Machine-learning estimates, not calculations

Compound, System, Functional, Remark, Result
m-HfO2, Na on Hf's site next to Sn on Hf's site, ML-HSE06, -, binding energy with pair and constituents neutral 0.31 eV
4H-SiC, nearest-neighbour configuration of substitutional La on the Si site and Si occupying one C site, surrogate HSE06, -, binding energy of the neutral pair 0.54 eV
hexagonal La2O3, interstitial Cr atom as a nearest neighbour of Cl at a site normally held by O, estimated HSE06, shallow levels aren't counted, (0/-1) level measured from the valence band maximum 4.83 eV
alpha-GaN, cadmium in place of one gallium atom paired with tungsten replacing a gallium atom, ML-predicted HSE06, -, neutral-state association energy 3.09 eV